Ga₀.₁₈₇₅In₀.₈₁₂₅As/Al₀.₆₈₇₅Ga₀.₃₁₂₅As₀.₃₁₂₅Sb₀.₆₈₇₅ heterojunction grown on InP(001)
functional: ML-HSE06 with spin–orbit coupling
remark: this method failed a lab check
hole barrier from the first layer into the second: -0.23 eV

GaAs/In0.375Al0.625As on InAs0.5P0.5(001)
functional: ML-HSE06 with spin–orbit coupling
remark: this method failed a lab check
hole barrier from the first layer into the second: 0.46 eV